# Estimates from a network trained on simulations for real and hypothetical materials (not simulated directly)

amorphous Ba0.55Zr0.45Ox by ML-r²SCAN+rVV10 (remark: a learned potential made the glass) → density 5.28 g/cm³
Fe0.88B0.07Si0.05 glass by ML-r²SCAN (remark: a learned potential made the glass) → density 7.37 g/cm³
amorphous gallium barium oxynitride (Ga0.63Ba0.37O1.04N0.183) by ML-r²SCAN+rVV10 (remark: a learned potential made the glass) → density 5.30 g/cm³
amorphous indium tin zinc oxide (Sn/(In+Sn+Zn) = 0.3, Zn/(In+Sn+Zn) = 0.11) by ML-r²SCAN+rVV10 (remark: a learned potential made the glass) → density 6.71 g/cm³